Approximate values from a learned model for possibly hypothetical materials:

[ML-r2SCAN+rVV10] amorphous HfGaSe (atomic ratio Hf:Ga:Se = 24:17:59) (remark: a learned potential made the glass): formation energy = -1.14 eV/atom
[ML-r2SCAN meta-GGA] hexagonal Hf4AuInC2 (P-6m2, hexagonal): bulk elastic modulus = 152 GPa
[ML-r2SCAN+rVV10] monoclinic PtIBr3 (Cc, monoclinic) (remark: without LO-TO splitting): highest optical phonon frequency at Γ = 237 cm-1
[ML-r2SCAN meta-GGA] Rh3Cd gate on amorphous Al2O3 (remark: a learned potential made the glass; this method failed a lab check): EWF = 4.32 eV
[ML-r2SCAN meta-GGA] monoclinic K3Rb6AlGa2Te9 (P21, monoclinic): E_form = -1.07 eV/atom
[ML-r2SCAN with HSE06's shift] amorphous Hf–Nb–O (27.3 at.% Hf, 5.2 at.% Nb and 67.5 at.% O) (remark: a learned potential made the glass; this method failed a lab check): predicted Tauc band gap = 4.42 eV
[an ML model of a dielectric-dependent hybrid+SOC] interface of β-AlGaO3 with β-Al1.5In0.5O3, pseudomorphic on β-Al0.25Ga1.75O3(010) (remark: this method failed a lab check): conduction-band offset (β-Al1.5In0.5O3 minus β-AlGaO3) = -0.34 eV
[ML-HSE06 hybrid DFT] monoclinic YFeO4(100) surface (C2/c, monoclinic), from the bulk band edges: ionization potential = 7.34 eV
[ML-r2SCAN meta-GGA] orthorhombic Tb5Au4Al2 (Pbam, orthorhombic) (remark: 4f levels left out): predicted electronic band gap = 0.00 eV
[ML-r2SCAN+rVV10] rhombohedral VOI2Cl (R32, rhombohedral): predicted electronic band gap = 0.48 eV
[ML-r2SCAN meta-GGA] hexagonal RbAs4O6At (P6/mmm, hexagonal), at T = 300 K: isotopically pure lattice thermal conductivity = 4.2 W/(m K)
[ML-r2SCAN+rVV10 with HSE06 band edges] F-43m InAs(110) on Cmc21 Mg2PN3(100): valence-band offset (InAs minus Mg2PN3) = 0.70 eV